{"compound": "triclinic Mg3Zn3Cu4Si2S12", "space_group": "P-1, No. 2", "system": "substitutional lithium impurity at the zinc site (Li_Zn)", "method": "ML-HSE06", "remark": "further charges may be stable", "transition level above valence band (0/-1) [eV]": 0.28}
{"compound": "orthorhombic Ba3HfF10", "space_group": "Cmcm, No. 63", "system": "substitutional iridium impurity at the hafnium site (Ir_Hf)", "method": "ML-HSE06", "remark": "further charges may be stable", "transition level above valence band (0/-1) [eV]": 4.26}
{"compound": "MgHg2Se3", "space_group": "Imm2", "system": "V on Mg's site", "method": "ML-DD-RSH-CAM", "remark": "further charges may be stable", "transition level above valence band (0/-1) [eV]": 1.68}
{"compound": "tetragonal gallium vanadate", "space_group": "I41/amd, No. 141", "system": "vanadium-on-gallium antisite", "method": "ML-HSE06", "remark": "further charges may be stable", "transition level above valence band (0/-1) [eV]": 3.78}
{"compound": "orthorhombic SrLa2O4", "space_group": "Pnma, No. 62", "system": "lanthanum-on-strontium antisite (La_Sr)", "method": "ML-DD-RSH-CAM", "remark": "further charges may be stable", "transition level above valence band (0/-1) [eV]": 5.83}
{"compound": "tetragonal aluminum tantalate", "space_group": "I41md, No. 109", "system": "substitutional nitrogen impurity at the oxygen site (N_O)", "method": "ML-HSE06", "remark": "further charges may be stable", "transition level above valence band (0/-1) [eV]": 1.57}
{"compound": "cubic copper niobium sulfide", "space_group": "P-43m, No. 215", "system": "niobium self-interstitial (Nb_i)", "method": "ML-HSE06", "remark": "further charges may be stable", "transition level above valence band (0/-1) [eV]": 2.35}
{"compound": "cubic Ga3InP4", "space_group": "P-43m, No. 215", "system": "substitutional carbon impurity at the phosphorus site (C_P)", "method": "ML-r2SCAN with HSE06 band edges", "remark": "further charges may be stable", "transition level above valence band (0/-1) [eV]": 0.04}